FeSi4As4 (P1), Te_As center by ML-HSE06 hybrid DFT (remark: further charges may be stable) → (+1/0) level relative to the valence band maximum 1.69 eV
Sr3Co(CN)3 (P6_3/m), v_N center by ML-HSE06 hybrid DFT (remark: further charges may be stable) → (+1/0) level relative to the valence band maximum 0.66 eV
Sr2AlSbO5 (P2_1), Al_Sr center by ML-DD-RSH-CAM (remark: further charges may be stable) → (+1/0) level relative to the valence band maximum 3.93 eV
ZrNiSn (F-43m), N_Sn center by ML-HSE06 hybrid DFT (remark: further charges may be stable) → (+1/0) level relative to the valence band maximum 0.13 eV